These calculated values have been blurred a little, so none is exact.

[approximate DFT-r2SCAN] The activation barrier for 3D migration (upper bound) for diffusion of the N_O-V_O complex in wurtzite BeO (charge state +1) is about 2.95 eV.
Entry for Cu migration by the interstitial mechanism in HfO2 (Pca21, polar orthorhombic, charge +2, unpaired electrons: 1): approximate DFT-r2SCAN (0 1 0) in-plane migration barrier (upper bound) = about 2.19 eV.
Checked the approximate DFT-r2SCAN (0 1 0) in-plane migration barrier (upper bound) for diffusion of the W_Hf-V_Hf complex in polar orthorhombic HfO2 (charge state -2) and got 3.05 eV.
The approximate DFT-r2SCAN functional places the activation barrier for 3D migration (upper bound) for interstitial Fe (Fe_i) diffusion in α-quartz SiO2 (charge state +1, unpaired electrons: 3) at 1.20 eV.
This section concerns P migration by the interstitial mechanism in SiC (P63mc, 4H, charge -1), whose activation barrier for 3D migration (upper bound) in approximate DFT-r2SCAN is about 1.66 eV.
Approximate DFT-r2SCAN predicts the activation barrier for 3D migration (upper bound) for interstitial Ag (Ag_i) diffusion in β-Ga2O3 (charge state +1) to be about 1.9 eV.
For the activation barrier for 3D migration (upper bound) of interstitial B (B_i) diffusion in wurtzite BeO (charge state -1), approximate DFT-r2SCAN yields 1.28 eV.
The activation barrier for 3D migration (upper bound) obtained with approximate DFT-r2SCAN for interstitial H (H_i) diffusion in ordered ferroelectric HfZrO4 (charge state +1) is about 1.34 eV.
Q: What is the approximate DFT-r2SCAN activation barrier for 3D migration (upper bound) for interstitial H (H_i) diffusion in bulk 2H-MoS2 (charge state +1)? A: about 1.43 eV.
